A (01-12) slab of ScCr<sub>2</sub>HfS<sub>6</sub> (space group #146) was studied in ML-DFT (r2SCAN), where its surface energy per unit area equals 0.6 J/m^2.

Im-3m K(100) on C2/c Y2MoO6(100) was studied in ML-r2SCAN+rVV10 (remark: this method failed a lab check), where its work of interfacial separation equals 0.9 J/m^2.

Within ML-DD-RSH-CAM, substitutional praseodymium on the strontium site in Sr<sub>3</sub>Al<sub>3</sub>Ge<sub>2</sub>SbO<sub>14</sub> (space group #150) (remark: further charges may be stable; 4f levels left out) is found to have a (0/+1) thermodynamic transition level above the valence band edge of 6.6 eV.

Al<sub>0.5</sub>Si<sub>0.38</sub>La<sub>0.12</sub>O<sub>1.03</sub>N<sub>0.44</sub> glass was studied in ML-DFT (r2SCAN) (remark: a learned potential made the glass), where its energy of formation equals -2.5 eV/atom.

Within ML-DFT (r2SCAN), a (10-12) slab of Hf<sub>3</sub>SnC<sub>2</sub> (space group #194) is found to have an E<sub>vac</sub> − E<sub>F</sub> of 3.6 eV.

Within ML-r2SCAN with HSE06 band edges, the diamond(110)/TiCr<sub>2</sub> interface (remark: this method failed a lab check) is found to have a φ<sub>Bn</sub> of 4.2 eV.

Within ML-DFT (r2SCAN), Ca<sub>3</sub>Ti<sub>2</sub>Ga<sub>3</sub>AgGe<sub>6</sub> (space group #44) is found to have a plasma energy of 2.4 eV.

Al<sub>2</sub>SbO<sub>5</sub>F (space group #62) was studied in ML-DFT (r2SCAN), where its average electron effective mass equals 0.4 m_0.

amorphous Au58La32Zr10 was studied in ML-DFT (r2SCAN) (remark: a learned potential made the glass), where its formation energy E<sub>f</sub> equals -0.8 eV/atom.

Within ML-r2SCAN+rVV10 with HSE06 band edges, N on Se's site in Ca4Se3S (space group Pmn21) (in the growth that favours it most) (remark: further charges may be stable) is found to have a formation energy (E<sub>F</sub> = E<sub>g</sub>/2) of 1.8 eV.

Within ML-DFT (r2SCAN), TiNi<sub>2</sub>Pt<sub>8</sub> (space group #12) is found to have a plasma energy of 3.1 eV.

NdYSc<sub>2</sub>O<sub>6</sub> (space group #105) was studied in ML-hybrid DFT (HSE06), where its ε<sub>∞</sub> equals 4.1.

Hydrogen diffusion via vacancies in C<sub>12</sub>H<sub>7</sub>CeN<sub>2</sub>O<sub>7</sub> (space group #9) (ion charge: 2, path: the easiest) was studied in ML-r2SCAN on a learned potential's paths, where its activation energy for migration equals 0.9 eV.

A (001) slab of Mn<sub>4</sub>GaC<sub>2</sub> (space group #85) was studied in ML-DFT (r2SCAN), where its E<sub>vac</sub> − E<sub>F</sub> equals 4.3 eV.

Within an ML model of a dielectric-dependent hybrid+SOC, SrSnO3/CaHf0.5Sn0.5O3 on CaSnO3(001) (remark: this method failed a lab check) is found to have a ΔE<sub>v</sub> (first layer relative to the second layer) of -0.1 eV.

Ga(010) on top of Y<sub>2</sub>SiO<sub>5</sub>(001) (X2 oxyorthosilicate type) was studied in ML-r2SCAN+rVV10 with HSE06 band edges, where its φ<sub>Bn</sub> equals 3.0 eV.